A fitted model's guesses for materials that may not exist

hexagonal Ti3Rh2Ga3 (P-62m) was studied in ML-DFT-r2SCAN, where its modulus of elasticity in shear equals 72 GPa.
Within ML-r2SCAN with HSE06 band edges, a Mn_Zn center in orthorhombic Dy2ZnS4 (Pnma) (Δμ at the growth limit of lowest defect ΔHf) (remark: further charges may be stable) is found to have a defect formation energy with EF halfway between the VBM and CBM of -0.1 eV.
hexagonal GaS (0001) grown on cubic SrTiO3 (110) was studied in ML-r2SCAN+rVV10 with HSE06 band edges, where its hole barrier from GaS into SrTiO3 equals 1.1 eV.
the Ba0.5Pb0.5Hf0.75Ti0.25O3/KTaO3 heterojunction, (001) orientation, at the in-plane lattice constant of PrScO3 was studied in an ML model of a dielectric-dependent hybrid with spin–orbit coupling (remark: this method failed a lab check), where its electron barrier from Ba0.5Pb0.5Hf0.75Ti0.25O3 into KTaO3 equals -0.7 eV.
Sr on InAlP2(110) was studied in ML-DFT-r2SCAN, where its interfacial energy equals -2.0 J/m^2.
Pm-3m Fe4N(100) on P63/mmc CuScO2(11-20) was studied in ML-r2SCAN+rVV10 with HSE06 band edges (remark: this method failed a lab check), where its Ec − EF at the interface equals 1.8 eV.
triclinic BaAgH5 (P-1) was studied in ML-DFT-r2SCAN (remark: without LO-TO splitting), where its ω_max(Γ) equals 2233 1/cm.
Within ML-r2SCAN+rVV10, amorphous C69H18Si13 at 1.864 g/cm³ (remark: a learned potential made the glass) is found to have an energy of formation from the elements of 0.4 eV/atom.
Within ML-r2SCAN+rVV10, Hf and Na on each other's sites in Na2HfSe2S (C2/m) (charge: 0) is found to have a site-exchange energy for two neighboring atoms of 1.7 eV.
A Ge_As center in triclinic As2S3 (arsenic trisulfide) (P-1) was studied in ML-DD-RSH-CAM (remark: further charges may be stable), where its acceptor ionization energy (0/-) equals 1.2 eV.
Ag (111)/scheelite-type LiYF4 (101) was studied in ML-r2SCAN+rVV10 with HSE06 band edges, where its Ec − EF at the interface equals 4.2 eV.
AgAlS2 (I-42d) was studied in ML-DFT-r2SCAN, where its Tr(κL)/3 of the isotopically pure material at 300 K (BTE, r2SCAN functional) equals 1.1 W/(m·K).
The (112) surface of C4H6LiN3O6 (P-1) (from the bulk band edges) was studied in ML-DFT-HSE06, where its valence band maximum below the vacuum level equals 7.7 eV.
Within ML-r2SCAN with HSE06 band edges, the ErH2/GaAs (110) metal-semiconductor junction (remark: this method failed a lab check; 4f levels left out) is found to have an Ec − EF at the interface of 0.5 eV.
Within ML-r2SCAN+rVV10, Cr (110)/Ga-terminated 211 MAX-type Ti2GaC (0001) (remark: this method failed a lab check) is found to have a reversible work per unit area to separate the interface into two free surfaces of 3.6 J/m^2.
CdHg2Te3 (Cc) was studied in ML-r2SCANh, where its ion-clamped dielectric constant equals 11.
Sb(0001) on ZrO2(210) (polar orthorhombic hafnia structure) was studied in ML-r2SCAN+rVV10 with HSE06 band edges, where its Ec − EF at the interface equals 2.5 eV.
A Co_Ca center in cubic CaSe (calcium selenide) (Fm-3m) was studied in ML-r2SCAN+rVV10 with HSE06 band edges (remark: further charges may be stable), where its (+/0) donor level above the valence band equals 0.3 eV.
A neutral S vacancy in RbPHS3 (C2/m) (S-rich) was studied in ML-HSE06+D3, where its E_form equals 0.8 eV.
tetragonal CsKPdC2 (P41212) (temperature: 300) was studied in ML-DFT-r2SCAN, where its Tr(κL)/3 of the isotopically pure material at 300 K (BTE, r2SCAN functional) equals 2.6 W/(m·K).
Within ML-r2SCAN with HSE06's shift, amorphous Sb72Ge8Se10Te10 (remark: a learned potential made the glass; this method failed a lab check) is found to have an estimated Tauc optical gap of 0.3 eV.
Ti3Sn/a-HfO2 was studied in ML-DFT-r2SCAN (remark: a learned potential made the glass; this method failed a lab check), where its metal gate effective work function equals 3.6 eV.
Within ML-DFT-HSE06, Ag9Hg2Te4S13 (P4/mmm) is found to have an estimated band gap of 0.0 eV.
YbFeCo3B (P6/mmm) was studied in ML-DFT-r2SCAN, where its estimated band gap equals 0.0 eV.
tetragonal Nb4NiBi2 (I4/mcm) was studied in ML-DFT-r2SCAN, where its plasma energy ħω_p equals 2.4 eV.
the Ir2Si/GaN (000-1) metal-semiconductor junction was studied in ML-r2SCAN with HSE06 band edges (remark: this method failed a lab check), where its Ec − EF at the interface equals 0.6 eV.
triclinic SrCaNd6Hg5O16 (P-1) was studied in ML-DFT-r2SCAN, where its mh* equals 4 m_0.
Within ML-DFT-r2SCAN, hexagonal YMg2 (P63/mmc) is found to have an estimated band gap of 0.0 eV.
P21/m TaSe3(001) on Fm-3m ZrO2(110) was studied in ML-r2SCAN+rVV10 with HSE06 band edges (remark: this method failed a lab check), where its Ec − EF at the interface equals 3.7 eV.
Within ML-DFT-r2SCAN, potassium in rhodium at 650 K is found to have a free energy of solute segregation to grain boundaries of -1.7 eV.
C on P's site in AlP (F-43m) was studied in ML-r2SCAN with HSE06 band edges (remark: further charges may be stable), where its acceptor ionization energy (0/-) equals 0.1 eV.
Within ML-r2SCAN with HSE06 band edges, a Si_Ga center in orthorhombic silver gallium sulfide (remark: further charges may be stable) is found to have a (+/0) donor level above the valence band of 2.4 eV.